Estimated by a model fitted to DFT

ML-predicted r²SCAN+rVV10 run on bcc W(110)/orthorhombic FeAl6(111) finished: interfacial work of separation = 4.16 J/m2
ML-predicted r²SCAN+rVV10 run on rock-salt MgO(100)/tetragonal SrS2(001) finished: interfacial work of separation = 0.32 J/m2
ML-predicted r²SCAN+rVV10 run on cubic CoAl(111)/orthorhombic CrB(010) finished: interfacial work of separation = 4.68 J/m2
ML-predicted r²SCAN+rVV10 run on cubic NbO(100)/orthorhombic LaOS(201) (remark: this method failed a lab check: work of separation) finished: interfacial work of separation = 2.3 J/m2
ML-predicted r²SCAN+rVV10 run on cubic CsBr(110)/monoclinic Cu2SiS3(010) finished: interfacial work of separation = 0.33 J/m2
ML-predicted r²SCAN+rVV10 run on Pm-3m TbHg(111) on Pnma YAlO3(110) (remark: this method failed a lab check: work of separation) finished: interfacial work of separation = 1.89 J/m2
ML-predicted r²SCAN+rVV10 run on orthorhombic HfSi(001)/cubic LaPb3(110) finished: interfacial work of separation = 1.81 J/m2
ML-predicted r²SCAN+rVV10 run on Ce(001) deposited on Ni2Si(101) (remark: this method has passed no lab check, and failed one on pairs that react) finished: interfacial work of separation = 3.54 J/m2
ML-predicted r²SCAN+rVV10 run on MAX-phase Zr2InN(0001)/hexagonal HfB2(0001) finished: interfacial work of separation = 7.81 J/m2
ML-predicted r²SCAN+rVV10 run on hexagonal Ta2GaC(0001)/cubic ZrMo2(111) finished: interfacial work of separation = 6.21 J/m2
ML-predicted r²SCAN+rVV10 run on Pm-3m FeCo(110) on Cmme Pb2OClF(010) (remark: this method failed a lab check: work of separation) finished: interfacial work of separation = 0.73 J/m2
ML-predicted r²SCAN+rVV10 run on tetragonal MnGa(001)/cubic ScN(100) (remark: this method failed a lab check: work of separation) finished: interfacial work of separation = 2.06 J/m2
ML-predicted r²SCAN+rVV10 run on D022 NbGa3(001)/cubic PbSe(100) (remark: this method failed a lab check: work of separation) finished: interfacial work of separation = 1.26 J/m2
ML-predicted r²SCAN+rVV10 run on R-3m Bi4Se3(0001) on Fm-3m Rh(110) finished: interfacial work of separation = 2.23 J/m2
ML-predicted r²SCAN+rVV10 run on Pm-3m YPd3(100) on Immm Li2PdO2(001) (remark: this method failed a lab check: work of separation) finished: interfacial work of separation = 1.34 J/m2
ML-predicted r²SCAN+rVV10 run on Pm-3m ZrIr3(100) on R-3 BiI3(01-12) (remark: this method failed a lab check: work of separation) finished: interfacial work of separation = 1.95 J/m2
ML-predicted r²SCAN+rVV10 run on P21/m TiS3(101) on Pnna GeAsSe(001) finished: interfacial work of separation = 0.22 J/m2
ML-predicted r²SCAN+rVV10 run on P6/mmm BaAg5(11-21) on P21/m TiS3(101) (remark: this method failed a lab check: work of separation) finished: interfacial work of separation = 0.94 J/m2
ML-predicted r²SCAN+rVV10 run on TiAl(101) deposited on BaO(001) (remark: this method failed a lab check: a work of adhesion's change between two substrates) finished: interfacial work of separation = 1.12 J/m2
ML-predicted r²SCAN+rVV10 run on cubic Cu3Au(110)/hexagonal MoTe2(0001) (remark: this method failed a lab check: work of separation) finished: interfacial work of separation = 1.03 J/m2
ML-predicted r²SCAN+rVV10 run on Pnnm PtGe2(010) on Fm-3m NdTe(100) finished: interfacial work of separation = 1.38 J/m2
ML-predicted r²SCAN+rVV10 run on Re(0001) deposited on NiGe(111) (remark: this method has passed no lab check, and failed one on pairs that react) finished: interfacial work of separation = 3.93 J/m2
ML-predicted r²SCAN+rVV10 run on monoclinic MnPS3(001)/cubic BAs(111)B finished: interfacial work of separation = 0.36 J/m2
ML-predicted r²SCAN+rVV10 run on cubic MgPd(100)/cubic InSb(110) (remark: this method failed a lab check: work of separation) finished: interfacial work of separation = 2.09 J/m2